Estimates for ideal, clean interfaces

rhombohedral FeBO3(10-11)/hexagonal MoS2(0001) | estimated r²SCAN+rVV10 | ideal work of separation: 0.35 J/m^2
cubic LaMg2(110)/δ-Ni2Si(001) | estimated r²SCAN+rVV10 | ideal work of separation: 3.47 J/m^2
cubic NbC(100)/tetragonal Y2BiO2(103) | estimated r²SCAN+rVV10 | ideal work of separation: 1.3 J/m^2
trirutile ZnSb2O6(100)/cubic RuSi(100) | estimated r²SCAN+rVV10 | ideal work of separation: 2.75 J/m^2
cubic NbO(110)/orthorhombic LaInO3(100) | estimated r²SCAN+rVV10 (remark: this method failed a lab check: work of separation) | ideal work of separation: 2.15 J/m^2
hexagonal MoC(10-10)/orthorhombic Te2SO7(010) | estimated r²SCAN+rVV10 (remark: this method failed a lab check: work of separation) | ideal work of separation: 0.44 J/m^2
Heusler Co2FeSi(110)/tetragonal SmSF(001) | estimated r²SCAN+rVV10 (remark: this method failed a lab check: work of separation) | ideal work of separation: 1.59 J/m^2
P-31m InSiTe3(0001) on P63mc InN(0001)A | estimated r²SCAN+rVV10 | ideal work of separation: 1.33 J/m^2
hexagonal SrPd5(0001)/fluorite-type PrH2(110) | estimated r²SCAN+rVV10 | ideal work of separation: 2.89 J/m^2
monoclinic Ni5Ge3(100)/orthorhombic VB(010) | estimated r²SCAN+rVV10 | ideal work of separation: 4.7 J/m^2
bcc Mo(110)/cubic antiperovskite Ca3PN(110) | estimated r²SCAN+rVV10 (remark: this method failed a lab check: work of separation) | ideal work of separation: 1.06 J/m^2
TaN(11-20) (P-62m)/cubic NaCl(100) | estimated r²SCAN+rVV10 (remark: this method failed a lab check: work of separation) | ideal work of separation: 0.28 J/m^2
P4/nmm ZrS(001) on Pm-3m CsAu(110) | estimated r²SCAN+rVV10 (remark: this method failed a lab check: work of separation) | ideal work of separation: 0.5 J/m^2
tetragonal Ti3Ge(101)/hexagonal Hf3Al3C5(0001) | estimated r²SCAN+rVV10 | ideal work of separation: 2.9 J/m^2
rhombohedral Ni3S2(10-11)/cubic RbF(100) | estimated r²SCAN+rVV10 (remark: this method failed a lab check: work of separation) | ideal work of separation: 0.39 J/m^2
P63/mmc Pr(0001) on Pnma IrSi(101) | estimated r²SCAN+rVV10 | ideal work of separation: 3.32 J/m^2
C15 HfMo2(111)/bcc W(111) | estimated r²SCAN+rVV10 | ideal work of separation: 5.52 J/m^2
orthorhombic Co2Si(001)/monoclinic BaBiO3(111) | estimated r²SCAN+rVV10 (remark: this method failed a lab check: work of separation) | ideal work of separation: 2.99 J/m^2
cubic CdTe(110)/tetragonal AlGaAs2(112) [zincblende (110)] | estimated r²SCAN+rVV10 | ideal work of separation: 0.46 J/m^2
Cmcm Ca3VN3(001) on Pnma SrCaSn(001) | estimated r²SCAN+rVV10 | ideal work of separation: 1.13 J/m^2
tetragonal CuAu(101)/hexagonal Pd2Ge(10-10) | estimated r²SCAN+rVV10 | ideal work of separation: 2.65 J/m^2
Sr(111)/Li2O(111) | estimated r²SCAN+rVV10 (remark: this method failed a lab check: a work of adhesion's change between two substrates) | ideal work of separation: 0.27 J/m^2
V(110)/V-terminated V3Si(001) | estimated r²SCAN+rVV10 (remark: this method has passed no lab check, and failed one on pairs that react) | ideal work of separation: 5.03 J/m^2
tetragonal Sn(100)/tetragonal KInTe2(110) | estimated r²SCAN+rVV10 (remark: this method failed a lab check: work of separation) | ideal work of separation: 0.55 J/m^2